formula; space group; case; functional; remark; result
SrY2O4; Cmcm; Bi on O's site, in the growth that favours it most; ML-r2SCAN with HSE06 band edges; further charges may be stable; formation energy with the Fermi level at midgap 3.4 eV
Zr₂Tc₇N₁₄; Ama2, No. 40; neutral N monovacancy, N-rich; ML-r2SCAN; -; defect formation energy 0.4 eV
BeIr₂Se₄(3 1 1) surface; Fd-3m, No. 227; -; ML-r2SCAN+rVV10; -; surface energy σ 1.2 J/m^2
BaGeS₃(1 0 0) surface; P2₁/c, No. 14; from the bulk band edges; ML-r2SCAN+rVV10; -; valence band maximum below the vacuum level 5.8 eV
fcc Pt(110) contact to hexagonal ZnO(11-20); -; -; ML-r2SCAN+rVV10 with HSE06 band edges; this method failed a lab check; n-type Schottky barrier 0.5 eV
amorphous Ge₂₀Sb₅₀Te₁₀Se₂₀; -; -; ML-r2SCAN with HSE06's shift; "a learned potential made the glass; this method failed a lab check"; estimated Tauc gap 0.3 eV
tetragonal Ir₃Si(001) contact to InSe(0001) [P-6m2], fit 2; -; -; ML-r2SCAN+rVV10 with HSE06 band edges; this method failed a lab check; n-type Schottky barrier 0.2 eV
Li2MnSnSe4; I-4; V on Mn's site, in the growth that favours it most; ML-r2SCAN+rVV10 with HSE06 band edges; further charges may be stable; formation energy with the Fermi level at midgap 1.1 eV